These calculated values have been blurred a little, so none is exact.

With approximate HSE06, the E_bind (isolated defects minus complex) for neutral defects for Hf_In–F_i in bixbyite In2O3 (Ia-3, #206) (remark: Hf_In–F_i can rearrange into a lower defect; F_i can rearrange into a lower defect) is about 1.84 eV.
Approximate r2SCAN with HSE06 band edges predicts the p-SBH for the CuAl2/ZnO(0001) interface (remark: this method failed its lab check) to be 3.84 eV.
[approximate HSE06 + spin-orbit coupling] The barrier height for electrons going from In0.5625Ga0.4375As0.0625P0.9375 to GaAs for the In0.5625Ga0.4375As0.0625P0.9375–GaAs heterointerface on GaAs(001) is -0.09 eV.
Approximate r2SCAN (Ansatz, on a learned potential's structure, coarse mesh) energy of segregation per defect for the S-segregated Σ5(210) boundary in Cu (interstitial position 1): -1.2 eV.
What does approximate r2SCAN+rVV10 give for the work of separation W_sep of ErMg(100) [Pm-3m] with a FeCo(110) [Pm-3m] overlayer? about 3.3 J/m^2.
The lowest calculated energy vs. the NN pair (charge +3, separation 3.23 Å) for In_Zn–V_O in wurtzite ZnO, according to approximate r2SCAN, is -0.58 eV.
The approximate HSE06 data give the E(0/-1) - E_VBM for C_Si–V_Si in 4H-SiC (remark: C_Si–v_Si can rearrange into a lower defect) as 1.57 eV.
Estimated barrier height for holes going from SnO2 to SiC for a SnO2(110) [P42/mnm]/4H SiC(10-10) heterostructure (approximate r2SCAN+rVV10 with HSE06 band edges): about -1.78 eV.
The table lists the approximate r2SCAN (VASP, relaxed) segregation energy ΔE_seg vs. bulk for the boron impurity occupying silicon site 1 in plane 3, surrounded by 4 Si, at an amorphous Ti0.50Si0.50 contact on silicon (sample 22) as about -0.1 eV.
